| Crystal | Space group | System | Functional | Remark | Result |
|---|---|---|---|---|---|
| alpha-Ta | - | zinc dissolved at low concentration | ML-r²SCAN | - | solution enthalpy referenced to the pure solute element 0.28 eV |
| CsNa2(OH)3 | P2_1/m | - | ML-HSE | - | predicted band gap Eg 5.43 eV |
| CaHfO3 | Pnma | O diffusion via vacancies, ion charge: -2, path: the easiest | ML-r²SCAN on a learned potential's paths | - | migration energy barrier 0.63 eV |
| Pb3SnTe4 (11-23) | R3 | from the bulk band edges | ML-r²SCAN | - | ionisation energy 4.56 eV |
| film of Os (0001) on B-terminated ReB2 (0001) | - | - | ML-r²SCAN+rVV10 | this method failed a lab check | separation work 4.01 J/m^2 |
| Au (110) [Fm-3m] grown on SrZnO2 (101) [Pnma], coincidence cell 2 | - | - | ML-r²SCAN+rVV10 | this method failed a lab check | ideal work of separation (W_sep) 1.12 J/m^2 |
| ScCu6Sn6 | P6/mmm | - | ML-GGA-PBEsol | - | electrical resistivity at 300 K 20.9 uOhm cm |
| Sc3Cd | Fm-3m | - | ML-r²SCAN | - | electrical resistivity at 300 K 76 uOhm cm |